Estimated by a model fitted to DFT

Within ML-estimated DFT-HSE06, the S_{O}-Hf_{Ge} associate in quartz-type GeO₂ (remark: shallow levels aren't counted) is found to have a transition level above valence band (+1/0) of 2 eV.

Within surrogate DFT-HSE06, Sb on Zn's site next to Si on Ga's site in InGaZnO4 [P2/m] (an ordered alloy) (remark: shallow levels aren't counted) is found to have a transition level above valence band (+4/+2) of 1.76 eV.

Within surrogate DFT-HSE06, P on Si's site next to vanadium (V, which isn't a vacancy) on Si's site in diamond cubic Si [Fd-3m] (remark: shallow levels aren't counted) is found to have a transition level above valence band (+1/0) of 0.43 eV.

The Kᵢ-Pd_{C} associate in C [Fd-3m] was studied in ML-estimated DFT-HSE06 (remark: shallow levels aren't counted), where its transition level above valence band (+2/+1) equals 0.08 eV.

Within estimated DFT-HSE06, Cl on O's site next to Y on Sc's site in cubic Sc2O3 [Ia-3] (remark: shallow levels aren't counted) is found to have a transition level above valence band (+1/0) of 5.12 eV.

Within ML-estimated DFT-HSE06, the Hᵢ-Zn_{Si} associate in beta-Si₃N₄ [P6₃/m] (remark: shallow levels aren't counted) is found to have a transition level above valence band (0/-1) of 0.68 eV.

The Mn_{Ga}-Al_{Ga} associate in zinc-blende GaAs [F-43m] was studied in surrogate DFT-HSE06 (remark: shallow levels aren't counted), where its transition level above valence band (0/-1) equals 0.37 eV.

Be on Sn's site next to N on O's site in rutile SnO2 [P42/mnm] was studied in ML-estimated DFT-HSE06 (remark: shallow levels aren't counted), where its transition level above valence band (+5/+4) equals 0.26 eV.